Surrogate-model predictions for possibly hypothetical materials:

Calculations on Al2CuLa3C in Fd-3m with ML-r2SCAN yield a mean sound speed of 2.92 km/s.